Rough figures, taken from calculations and perturbed at random

4H-CSi, boron–germanium complex (BC–GeSi) by approximate HSE06 hybrid DFT -> binding energy (positive if they attract) (B_C(+1) + Ge_Si(0) → B_C–Ge_Si(+1)) 0.19 eV